Output of a DFT surrogate for real and hypothetical materials (not calculations):

We ran ML-r2SCAN on MnAl3Zn2Ir3 in R3m and found that its highest plasma frequency ω_p in any direction is 4.26 eV.
When CrPt4Rh4 in Immm is calculated with ML-r2SCAN, the highest plasma frequency ω_p in any direction is 6.00 eV.
We ran ML-r2SCAN on RhCu2Pd5 in I4/mmm and found that its highest plasma frequency ω_p in any direction is 5.37 eV.
We ran ML-r2SCAN on CaSr2Al in P4/mmm and found that its highest plasma frequency ω_p in any direction is 3.55 eV.
We ran ML-r2SCAN on YNb2Ru2 in I4/mmm and found that its highest plasma frequency ω_p in any direction is 3.80 eV.
When Mg14TiCo6Ni3 in Amm2 is calculated with ML-r2SCAN, the highest plasma frequency ω_p in any direction is 2.59 eV.
When Nb4V2Si5 in Ibam is calculated with ML-r2SCAN, the highest plasma frequency ω_p in any direction is 2.92 eV.
We ran ML-r2SCAN on Ti2Ga4Pd7Au7 in I4/mmm and found that its highest plasma frequency ω_p in any direction is 4.26 eV.
We ran ML-r2SCAN on CrRu5Al6 in Cmmm and found that its highest plasma frequency ω_p in any direction is 4.52 eV.
When MnZr4Te8 in C2/m is calculated with ML-r2SCAN+rVV10, the highest plasma frequency ω_p in any direction is 2.44 eV.
When MgRh5 in P-62m is calculated with ML-r2SCAN, the highest plasma frequency ω_p in any direction is 5.20 eV.
We ran ML-r2SCAN on Al4GaPd15Pt8 in P-1 and found that its highest plasma frequency ω_p in any direction is 3.56 eV.
We ran ML-r2SCAN on Ti9AlZn2Ga4As2 in P4/mmm and found that its highest plasma frequency ω_p in any direction is 3.59 eV.
When Mg2Al3Zn2In3 in Cmme is calculated with ML-r2SCAN, the highest plasma frequency ω_p in any direction is 7.17 eV.
We ran ML-r2SCAN on Sc5PdCo4 in P4/mmm and found that its highest plasma frequency ω_p in any direction is 4.42 eV.
We ran ML-r2SCAN on Sr2Ge6Sb3Pd21 in P4mm and found that its highest plasma frequency ω_p in any direction is 3.47 eV.
When Ba3Ag3Co2 in I4/m is calculated with ML-r2SCAN, the highest plasma frequency ω_p in any direction is 2.15 eV.
We ran ML-r2SCAN on Y3Ag4Sn4 in Immm and found that its highest plasma frequency ω_p in any direction is 3.64 eV.
When YbNb2Fe9 in R-3m is calculated with ML-r2SCAN, the highest plasma frequency ω_p in any direction is 2.64 eV.
When TiW4Pa in C2/m is calculated with ML-r2SCAN, the highest plasma frequency ω_p in any direction is 5.02 eV.
We ran ML-r2SCAN on BaCaCuSi3 in Fmmm and found that its highest plasma frequency ω_p in any direction is 1.86 eV.
We ran ML-r2SCAN on LaCuPt2B in P4/mmm and found that its highest plasma frequency ω_p in any direction is 5.04 eV.
When TbAu2PtAl in I41md is calculated with ML-r2SCAN, the highest plasma frequency ω_p in any direction is 5.83 eV.
We ran ML-r2SCAN on Ti3Pt2Zn3 in P-62m and found that its highest plasma frequency ω_p in any direction is 4.27 eV.